Estimates, from a fitted model

For each compound: ML-estimated band gap [electronvolts]; ML-estimated Debye temperature [K]
PtSeS: 0.85, 225
ordered K1.5Cs0.5MoO4 (space group P-3m1, no. 164): 4.68, 233
ordered AgAl0.5Ga0.5S2: 3.00, 264
Sn0.7Co0.3O2: 2.03, 506
Ga0.96Cd0.05Sb0.95Te0.04: 0.73, 256
Ba2As0.36Sb1.64Se5: 1.21, 187
Mg2CO4: 7.42, 687
Ge2SbGaTe5: 0.63, 185
W2Nb2O9 (space group Cc, no. 9): 1.20, 463
Zn3Ge0.8P3.2: 1.37, 394
ZnTi2(PO5)2: 3.40, 544
Sr3B1.51Sb0.49S6: 2.83, 259
Na0.03K0.97BeBi: 0.49, 213
KAg2Sb3Se6: 1.32, 159
Rb0.9Cs0.1AlO2: 6.16, 414
C1.7Ti0.3H3ON: 3.42, 349
Sn0.24Pb0.76Se: 0.06, 177
GeNaS4Tb: 3.04, 250
SrIn2Se4: 2.38, 196
SiSeO: 4.23, 254
CuYb(PSe3)2: 1.23, 174
La2Se0.4S2.6: 2.67, 274
Ga1.9Cu0.07S2.93: 2.68, 314
ZnS0.98Te0.02: 3.52, 338